Estimates for ideal, clean interfaces

Compound; Functional; Remark; Work of separation [J/m²]
MgSe(100) [Fm-3m]/AlGaAs2(001) [P-4m2] [zincblende (100)] interface; ML-r2SCAN+rVV10; -; 0.89
MoSi2(101) [I4/mmm]/YPtSb(110) [F-43m] interface; ML-r2SCAN+rVV10; this method failed a lab check: work of separation; 2.22
CdS(110) [F-43m]/BaMg2Sb2(0001) [P-3m1] interface; ML-r2SCAN+rVV10; -; 0.84
Hf2Ge(211) [I4/mcm]/NiGe(101) [Pnma] interface; ML-r2SCAN+rVV10; -; 3.51
BaF2(111) [Fm-3m]/BN(111)A [F-43m] interface; ML-r2SCAN+rVV10; -; 0.94
YB2(10-11) [P6/mmm]/ZnSiN2(010) [Pna2_1] interface; ML-r2SCAN+rVV10; this method failed a lab check: work of separation; 2.22
Fm-3m Pt(111) on C2/m NbSb2(10-1); ML-r2SCAN+rVV10; -; 2.39
Pm-3m YAg(110) on Cmcm ScSi(010); ML-r2SCAN+rVV10; -; 1.92
FeAl3Si2(100) [Pbcn]/Ti3B4(001) [Immm] interface; ML-r2SCAN+rVV10; -; 3.29
Y2C(0001) [R-3m]/Li2Te(111) [Fm-3m] interface; ML-r2SCAN+rVV10; this method failed a lab check: work of separation; 0.65
Cu2GeSe3(010) [Cc]/Bi2Sn2O7(110) [Fd-3m] interface; ML-r2SCAN+rVV10; -; 0.75
CuAu(101) on B-ended VB2(0001) (aluminium diboride structure); ML-r2SCAN+rVV10; this method has passed no lab check, and failed one on pairs that react; 2.85
Pt3Sn(111)–CaMoO4(001) (scheelite type) interface; ML-r2SCAN+rVV10; this method failed a lab check: a work of adhesion's change between two substrates; 0.56
RuAl(110) [Pm-3m]/LaScO3(100) [Pnma] interface; ML-r2SCAN+rVV10; this method failed a lab check: work of separation; 1.62
Co2FeAl(111) [Fm-3m]/Ag(111) [Fm-3m] interface; ML-r2SCAN+rVV10; -; 2.63
P42/mnm NiF2(110) on P-4m2 InGaSb2(001) [zincblende (100)]; ML-r2SCAN+rVV10; -; 0.58
TiAlN2(001) [P4/mmm] [rock salt (100)]/InSe(0001) [R3m] interface; ML-r2SCAN+rVV10; this method failed a lab check: work of separation; 0.83
TaB2(10-11) [P6/mmm]/SrAgP(0001) [P6_3/mmc] interface; ML-r2SCAN+rVV10; this method failed a lab check: work of separation; 1.53
CdP2(010) [Pna2_1]/Ga2O3(01-12) [R-3c] interface; ML-r2SCAN+rVV10; -; 0.79
YGe(001) [Cmcm]/ScTe(10-10) [P6_3/mmc] interface; ML-r2SCAN+rVV10; -; 0.65
P21/m MoTe2(001) on Pm-3m RuAl(100); ML-r2SCAN+rVV10; -; 2.25
KI(110) [Fm-3m]/LaOCl(001) [P4/nmm] interface; ML-r2SCAN+rVV10; -; 0.24
Fm-3m Au(111) on R-3m Bi4Se3(0001); ML-r2SCAN+rVV10; -; 0.92
Cu2GeS3(010) [Cc]/HfS3(001) [P2_1/m] interface; ML-r2SCAN+rVV10; -; 0.29
CuPN2(101) [I-42d]/NaRhO2(10-14) [R-3m] interface; ML-r2SCAN+rVV10; -; 1.39
LuIr2(111) [Fd-3m]/Au(100) [Fm-3m] interface; ML-r2SCAN+rVV10; -; 3.44
Pd3S(110) [Cmcm]/BN(0001) [P6_3/mmc] interface; ML-r2SCAN+rVV10; this method failed a lab check: work of separation; 0.49
NiSb2(010) [Pnnm]/LiGa(110) [Fd-3m] interface; ML-r2SCAN+rVV10; -; 1.24
Pt3Sn(111)–AlPO4(10−12) (berlinite type) interface; ML-r2SCAN+rVV10; this method failed a lab check: a work of adhesion's change between two substrates; 0.68
Sr(0001) [P6_3/mmc]/Mg4Ta2O9(0001) [P-3c1] interface; ML-r2SCAN+rVV10; this method failed a lab check: work of separation; 0.86
NdHg(111) [Pm-3m]/TaAs2(20-1) [C2/m] interface; ML-r2SCAN+rVV10; -; 2.21
TaB2(10-12) [P6/mmm]/ZnSnSb2(100) [I-42d] interface; ML-r2SCAN+rVV10; this method failed a lab check: work of separation; 1.88